Formula	Method	Remark	Work per unit area to separate the interface into two free surfaces [J m-2]
Amm2 BaTiO3(010) on Pmc21 AlGaN2(100) [wurtzite (11-20)]	ML-r²SCAN+rVV10	this method failed a lab check	1.77
film of rhombohedral Bi2Te2S(0001) on orthorhombic Sr3GeO(010)	ML-r²SCAN+rVV10	this method failed a lab check	0.75
film of orthorhombic BiInO3(110) on cubic SrTiO3(100)	ML-r²SCAN+rVV10	this method failed a lab check	1.40
film of cubic PbS(111) on cubic SnF3(111)	ML-r²SCAN+rVV10	this method failed a lab check	0.50